Estimated by a model fitted to DFT

rhombohedral Ni₃Se₂(01-12) covered by cubic TbAs(100) | ML-estimated r2SCAN+rVV10 | ideal work of separation (W_sep) 0.77 J/m2
Sc(0001) on an Al-terminated Ti₃AlC₂(0001) (312 MAX type) substrate | ML-estimated r2SCAN+rVV10 (remark: this method has passed no lab check, and failed one on pairs that react) | separation work 3.05 J/m2